ML-r2SCAN meta-GGA gives La3Bi2SbPd2Pt (P-1, No. 2) an ωp of 1.26 eV. ML-r2SCAN meta-GGA gives HfCo4Ga (Pmn2_1, No. 31) an ωp of 2.76 eV. ML-r2SCAN meta-GGA gives Mg5Au2Zn (Pbam) an ωp of 6.25 eV. ML-r2SCAN meta-GGA predicts that Pa2CoP2Ru (C2/c, No. 15) has an ωp of 1.75 eV. ML-r2SCAN meta-GGA gives Mg3PbN (Pm-3m, No. 221) an ωp of 4.65 eV. ML-r2SCAN meta-GGA gives Zr2MnFe8SiB2 (Fmm2) an ωp of 2.47 eV. ML-r2SCAN meta-GGA predicts that Ti4NbPd3 (P4/mmm, No. 123) has an ωp of 3.74 eV. ML-r2SCAN meta-GGA gives LaNi3MgAl (Aem2, No. 39) an ωp of 3.47 eV.